Predictions of a model fitted to DFT for materials that may not exist (not calculations).

Compound, Symmetry, Case, Functional, Remark, Result
Fm-3m PbSe(111) on F-43m DyNiSb(110), -, -, ML-r²SCAN+rVV10, this method failed a lab check, work of separation W_sep 1.28 J/m²
RhSi on AlP(110), -, -, ML-r2SCAN meta-GGA, -, specific interfacial energy 1.35 J/m²
Be₂TeSe, "Cm, No. 8", Al_Be defect, ML-HSE06 hybrid DFT, further charges may be stable, charge-state transition level (+/0) referenced to the VBM 2.59 eV
amorphous Hf54Ba29Zr17 oxide, -, -, ML-r²SCAN+rVV10, a learned potential made the glass, E_form -3.62 eV/atom